Surrogate-model predictions

Q: What does ML-r2SCAN+rVV10 give for SiO$_2$(10-11) [P3$_2$21] with a Pt(111) [Fm-3m] overlayer (remark: this method failed a lab check: work of separation)?
A: The ideal work of separation (W$_{sep}$) is 2.04 J/m².

Task: estimate the ML-r2SCAN+rVV10 result for SrCaGe(001) [Pnma] with a WSi$_2$(001) [I4/mmm] overlayer (remark: this method failed a lab check: work of separation).
Answer: ideal work of separation (W$_{sep}$) 1.77 J/m²